Estimated by a model fitted to DFT

estimated HSE06 gives La on the B sublattice and substitutional Ti on the B site side by side in cubic BN (remark: shallow levels aren't counted) a transition level above valence band (0/-1) of 4.97 eV.
ML-predicted HSE06 predicts that a nearest-neighbor pair of a Ti_Ca substitution and Sc at a Ca site in fluorite CaF2 (remark: shallow levels aren't counted) has a E(+3/+2) − E_VBM of 3.93 eV.
estimated HSE06 predicts that the 1NN complex of substitutional Li on the Ga site with one Ag atom in place of a host Ga atom in β-Ga2O3 (remark: shallow levels aren't counted) has a -1/-2 thermodynamic level (from VBM) of 2.07 eV.
estimated HSE06 predicts that As on Hf's site next to Ti on Hf's site in monoclinic HfO2 (remark: shallow levels aren't counted) has a E(-1/-2) − E_VBM of 3.93 eV.
surrogate HSE06 gives Si on Zn's site next to Sr on Zn's site in zinc-blende ZnS (space group F-43m) (remark: shallow levels aren't counted) a transition level for +2/0 relative to the VBM of 2.41 eV.
surrogate hybrid DFT (HSE06) predicts that Sb on Sn's site next to interstitial vanadium (V, which isn't a vacancy) in rutile SnO2 (space group P42/mnm) (remark: shallow levels aren't counted) has a trap level Et − Ev (4+/3+) of 1.7 eV.
surrogate HSE06 predicts that the Al_Zr-As_Zr pair in HfZrO4 (space group Pc) (an ordered alloy) (remark: shallow levels aren't counted) has an energy of the -2/-4 transition above the valence band top of 4.83 eV.
ML-predicted HSE06 gives Ti at a Hf site paired with a Mn_i interstitial in hafnon, HfSiO4 (remark: shallow levels aren't counted) a thermodynamic +1/0 level above the valence band of 3.64 eV.
estimated HSE06 predicts that the Zr_Al substitutional defect in the first coordination shell of the Be-on-Al substitution in alpha-Al2O3 (space group R-3c) (remark: shallow levels aren't counted) has a 0/-1 charge-state transition energy above the VBM of 6.58 eV.
ML-estimated HSE06 gives interstitial F next to interstitial Mn in diamond cubic Si (space group Fd-3m) (remark: shallow levels aren't counted) a thermodynamic charge transition level (+1/0) from the valence band of 0.61 eV.
estimated HSE06 gives As at a site normally held by Si next to one Ta atom in place of a host Ge atom in SiGe, ordered as zinc blende (the real alloy is random) (remark: shallow levels aren't counted) a transition level above valence band (+1/0) of 0.8 eV.
estimated HSE06 gives the Al_Ti-Re_Ti complex in rutile TiO2 (space group P42/mnm) (remark: shallow levels aren't counted) a position of the +1/0 level above the VBM of 2.55 eV.
estimated HSE06 gives a single Bi atom replacing Si as a nearest neighbour of B at a site normally held by Si in 4H-SiC (remark: shallow levels aren't counted) a (0/-2) level measured from the valence band maximum of 2.8 eV.
ML-HSE06 gives a single C atom replacing La next to C occupying one La site in hexagonal La2O3 (remark: shallow levels aren't counted) an energy of the -4/-6 transition above the valence band top of 4.58 eV.
ML-HSE06 predicts that an extra Ni atom between lattice sites and Ga substituting for Zr side by side in monoclinic ZrO2 (space group P21/c) (remark: shallow levels aren't counted) has a -2/-3 level, VBM-referenced of 5.19 eV.
ML-predicted HSE06 gives O on N's site next to Ta on Si's site in β-Si3N4 (remark: shallow levels aren't counted) a ε(0/-2) − E_V of 4.14 eV.
estimated HSE06 predicts that the Al vacancy beside Nb on the Al site in w-AlN (remark: shallow levels aren't counted) has a ε(+1/0) referenced to the valence band edge of 1.57 eV.